Neural-network predictions for possibly hypothetical materials (not simulated directly).

SiLaAlYOx glass (Si:La:Al:Y = 59:20:13:8) was studied in ML-r2SCAN+rVV10 (remark: a learned potential made the glass), where its energy of formation equals -3.2 eV per atom.
Within ML-r2SCAN+rVV10, amorphous Si62B23P15 oxide (remark: a learned potential made the glass) is found to have an energy of formation of -2.8 eV per atom.
FeSe glass (atomic ratio Fe:Se = 20:80) was studied in ML-r2SCAN+rVV10 (remark: a learned potential made the glass), where its energy of formation equals -0.1 eV per atom.
Within ML-r2SCAN+rVV10, Ta–C–N–H glass (27 at.% Ta, 27 at.% C, 34 at.% N and 12 at.% H, mass density 2.897 g cm⁻³) (remark: a learned potential made the glass) is found to have an energy of formation of -0.4 eV per atom.
amorphous Sn8S21Te71 was studied in ML-r2SCAN+rVV10 (remark: a learned potential made the glass), where its energy of formation equals 0.1 eV per atom.
Within ML-r2SCAN+rVV10, amorphous Zn88Si12 oxide (remark: a learned potential made the glass) is found to have an energy of formation of -1.8 eV per atom.
amorphous Nb54Ir33Mg13 was studied in ML-DFT (r2SCAN) (remark: a learned potential made the glass), where its energy of formation equals -0.2 eV per atom.
InSiOx glass (In:Si = 66:34) was studied in ML-r2SCAN+rVV10 (remark: a learned potential made the glass), where its energy of formation equals -2.2 eV per atom.
amorphous Si85Sr15 oxynitride with 41% N was studied in ML-r2SCAN+rVV10 (remark: a learned potential made the glass), where its energy of formation equals -2.2 eV per atom.
Within ML-r2SCAN+rVV10, amorphous Si72C25O3 at 2.896 g/cm³ (remark: a learned potential made the glass) is found to have an energy of formation of 0.1 eV per atom.
amorphous Sr44Si37Ge19 oxide was studied in ML-r2SCAN+rVV10 (remark: a learned potential made the glass), where its energy of formation equals -2.9 eV per atom.
Si-Zr-Ca-Al-O-N glass (cation ratio Si:Zr:Ca:Al = 68:16:12:4, N/(N+O) = 0.28) was studied in ML-r2SCAN+rVV10 (remark: a learned potential made the glass), where its energy of formation equals -2.6 eV per atom.
SrBAlOx glass (Sr:B:Al = 75:15:10) was studied in ML-r2SCAN+rVV10 (remark: a learned potential made the glass), where its energy of formation equals -3.0 eV per atom.
Within ML-r2SCAN+rVV10, amorphous Ta61Nb17Zr12Hf10 oxide (remark: a learned potential made the glass) is found to have an energy of formation of -3.1 eV per atom.
Within ML-r2SCAN+rVV10, zinc aluminum oxide glass (Al/(Zn+Al) = 0.15) (remark: a learned potential made the glass) is found to have an energy of formation of -1.8 eV per atom.
Within ML-DFT (r2SCAN), amorphous Fe50B22Ni20Bi8 (remark: a learned potential made the glass) is found to have an energy of formation of 0.1 eV per atom.